Crystal & Symmetry & Functional & Orientation-averaged linear expansion coefficient α(300 K) [ppm/°C] \\
\hline
As$_2$Be$_6$Ga$_3$N$_{12}$P & P2$_1$/c, monoclinic & ML-r2SCAN & 4.1 \\